Estimates for ideal, clean interfaces

Cmcm zirconium disilicide (021)/P4mm barium titanate (110) stack
functional: ML-r2SCAN+rVV10
remark: this method failed a lab check: work of separation
work of separation: 1.31 J/m^2

P6222 NbGe2(10-10) on P42/mnm Ti2N(110)
functional: ML-r2SCAN+rVV10
work of separation: 3.99 J/m^2